These calculated values have been blurred a little, so none is exact.

For a Σ13(510) grain boundary in Mo with C for its tight atom, the segregation energy per defect at the approximate HSE06 (Ansatz, on a learned potential's structure, coarse mesh) level of theory is about -1.3 eV.
For the vacancy formation energy of Mn migration by the vacancy mechanism in Rh (Fm-3m, fcc, on Rh's site, paired with a vacancy of Rh), approximate r²SCAN yields 2.1 eV.
For a system consisting of an interfacial Mg impurity occupying the Al, Ga or In site in the In0.5Al0.5As-on-In0.5Ga0.5As(001) heterostructure (2D concentration of 1.44×10¹⁴ atoms per cm²), the approximate HSE segregation energy (from the interior of In0.5Al0.5As) is about -0.1 eV.
Estimated segregation energy (from the interior of In0.5Al0.5As) for interfacial As-site C in the In0.5Al0.5As/In0.5Ga0.5As(001) heterostructure (2D concentration of 1.44×10¹⁴ atoms per cm²) (approximate HSE): about 0.0 eV.
The segregation energy at the deepest site that approximate r²SCAN assigns to gold containing dissolved bromine at 600 kelvin is -1.01 eV.
